Surrogate-model predictions

{"compound": "CaSO4(001) (Cmcm)/Li2CeP2(0001) (P-3m1) interface", "method": "ML-estimated r2SCAN+rVV10", "work of separation W_sep [J m⁻²]": 0.39}
{"compound": "YCu5(10-10) (P6/mmm)/Zr2Ni(101) (I4/mcm) interface", "method": "ML-estimated r2SCAN+rVV10", "work of separation W_sep [J m⁻²]": 3.15}
{"compound": "Zn(0001) on VSi2(11−21) (C40 structure)", "method": "ML-estimated r2SCAN+rVV10", "remark": "this method has passed no lab check, and failed one on pairs that react", "work of separation W_sep [J m⁻²]": 1.78}
{"compound": "Hf5Si3(10-10) (P63/mcm)/Si(110) (Fd-3m) interface", "method": "ML-estimated r2SCAN+rVV10", "remark": "this method failed a lab check: work of separation", "work of separation W_sep [J m⁻²]": 3.72}
{"compound": "CuBS2(101) (I-42d)/CaWO4(001) (I41/a) interface", "method": "ML-estimated r2SCAN+rVV10", "work of separation W_sep [J m⁻²]": 0.54}
{"compound": "C2/c Nb2O5(100) on Immm Rb2PtS2(011)", "method": "ML-estimated r2SCAN+rVV10", "work of separation W_sep [J m⁻²]": 0.56}
{"compound": "Sr3GeO(001) (Pnma)/YN(100) (Fm-3m) interface", "method": "ML-estimated r2SCAN+rVV10", "work of separation W_sep [J m⁻²]": 0.57}
{"compound": "Pm-3m LaSn3(111) on Pm-3n Mo3Si(111)", "method": "ML-estimated r2SCAN+rVV10", "work of separation W_sep [J m⁻²]": 2.95}
{"compound": "TbHg(111) (Pm-3m)/MoB(001) (I41/amd) interface", "method": "ML-estimated r2SCAN+rVV10", "work of separation W_sep [J m⁻²]": 3.03}
{"compound": "Sn(101) (I41/amd)/V2O5(001) (P21/m) interface", "method": "ML-estimated r2SCAN+rVV10", "remark": "this method failed a lab check: work of separation", "work of separation W_sep [J m⁻²]": 0.78}
{"compound": "Hf2N2S(01-11) (P-3m1)/CdS(11-20) (P63mc) interface", "method": "ML-estimated r2SCAN+rVV10", "work of separation W_sep [J m⁻²]": 0.44}
{"compound": "Pm-3m Pd3Sn(100) on Fm-3m Fe3Si(111)", "method": "ML-estimated r2SCAN+rVV10", "work of separation W_sep [J m⁻²]": 3.68}